# Approximate values from a learned model for materials that may not exist (not calculations)

## Mg₃TeS₂ (space group Cc, #9)
ML-DD-RSH-CAM with spin-orbit coupling results
estimated energy gap: 4.12 eV